Neither calculated nor measured, every value below is a machine-learned model's estimate of what the named method would find. Some random noise has been added.

For the relaxed work of separation (cost per unit area of detaching the film, with the impurity on the more favourable face) for Cd(0001) deposited over S impurities at 9.2e14 cm⁻² on B-ended AlB2(0001) (remark: not checked against measurements), the surrogate r2SCAN meta-GGA value is about 0.2 J m⁻².
The film-substrate work of separation (including relaxation, with the impurity remaining on the surface where it is more stable) for the interface between In(101) and Nb-ended Nb2AlC(0001) containing B impurities at 5.3e14 cm⁻² (remark: not checked against measurements), according to surrogate r2SCAN meta-GGA, is about 2.6 J m⁻².
For CoAl(110) deposited over an amount of H equivalent to 1/2 ML on Hf-ended HfB2(0001) (remark: this method has passed no lab check, and failed one on pairs that react), surrogate r²SCAN+rVV10 gives the relaxed adhesion energy (work per area to split the interface, minimized over which surface keeps the impurity) as 2.74 J m⁻².
Applied to NiAl(110) on TiO2-ended SrTiO3(001) with 13.2 atoms/nm² of Cl where the two meet (remark: not checked against measurements), surrogate r2SCAN meta-GGA gives the relaxed separation energy per unit area as about 0.02 J m⁻².
Based on surrogate r²SCAN+rVV10, the film-substrate work of separation (including relaxation, with the impurity remaining on the surface where it is more stable) for the Ag(111)/VSi2(11-21) interface after the addition of O impurities at 5.7e14 cm⁻² (remark: this method has passed no lab check, and failed one on pairs that react) is estimated at 0.9 J m⁻².
The surrogate r²SCAN+rVV10 number for the relaxed work of separation (impurity left on the energetically preferred surface) of the Pb(111)/CaMoO4(112) interface after the addition of C at a dose of 1.2e15 cm^-2 (remark: this method failed a lab check: a work of adhesion's change between two substrates) is about 0.15 J m⁻².
Turning to a layer of Sb(0001) on a substrate of corundum-structured Al2O3(0001) with 4.4 B atoms per square nanometre sandwiched between them (remark: not checked against measurements), the surrogate r2SCAN meta-GGA work of separation (relaxed, with the impurity staying on whichever surface gives the lower energy) amounts to about 0.6 J m⁻².
The surrogate r²SCAN+rVV10 number for the relaxed separation energy per unit area of the Pd(001)/PbF2(111) boundary decorated with Cl at an areal density of 13.3 nm^-2 (remark: this method failed a lab check: a work of adhesion's change between two substrates) is 0.6 J m⁻².
Result for Al3Sc(111) on MgF2(110) with 6.7 atoms of N per square nanometre trapped beneath the film (remark: not checked against measurements), surrogate r2SCAN meta-GGA level, film-substrate work of separation (including relaxation, with the impurity remaining on the surface where it is more stable): about 0.7 J m⁻².
We report the surrogate r2SCAN meta-GGA interfacial work of separation (both surfaces relaxed, impurity retained by the one that binds it more strongly) for a layer of Cr(110) on a substrate of NaCl(001) with 6.5 F atoms per square nanometre sandwiched between them (remark: not checked against measurements) as 0.14 J m⁻².
When TiAl(101)/Ti2N(101) with 11.4 atoms/nm² of Cr between film and substrate (remark: not checked against measurements) is treated with surrogate r2SCAN meta-GGA, the interfacial work of separation (both surfaces relaxed, impurity retained by the one that binds it more strongly) is about 4.1 J m⁻².
Within the surrogate r2SCAN meta-GGA approximation, the relaxed separation work for Cd(0001) on RhSi(001) with 1.00 ML of B trapped beneath the film (remark: not checked against measurements) takes the value 0.6 J m⁻².
Note on the Mo(110)-on-Pd-ended PdCoO2(0001) interface carrying O at 2/3 monolayer coverage (remark: not checked against measurements): relaxed work of separation (cost per unit area of detaching the film, with the impurity on the more favourable face) with surrogate r2SCAN meta-GGA is 1.64 J m⁻².
According to surrogate r2SCAN meta-GGA, the relaxed work of separation (cost per unit area of detaching the film, with the impurity on the more favourable face) for Mo(110) on La2SiO5(100) with a sheet density of 1.0e15 B atoms per cm² where the two meet (remark: not checked against measurements) equals 0.9 J m⁻².
Surrogate r2SCAN meta-GGA puts the relaxed separation work (lower of the values for leaving the impurity on the film or on the substrate) for the Ag(001)/ZnO(10-10) junction incorporating H at a coverage of 1/3 ML (remark: not checked against measurements) at 0.92 J m⁻².
The value we adopt for the surrogate r2SCAN meta-GGA work of separation after relaxation of an interface holding 8.3 atoms/nm² of Cl between Ru(0001) and rock salt-structured TaN(001) (remark: not checked against measurements) is 0.7 J m⁻².
Within the surrogate r²SCAN+rVV10 approximation, the relaxed film-substrate work of separation for SnO2(100) covered first with Cl at a dose of 1.4e15 cm^-2 and then with Ni(111) (remark: this method failed a lab check: a work of adhesion's change between two substrates) takes the value 0.7 J m⁻².
For Ni2Si(210) covered first with an amount of S equivalent to 1/4 ML and then with Sn(100) (remark: this method has passed no lab check, and failed one on pairs that react), we find the surrogate r²SCAN+rVV10 film-substrate work of separation (including relaxation, with the impurity remaining on the surface where it is more stable) to be 1.4 J m⁻².
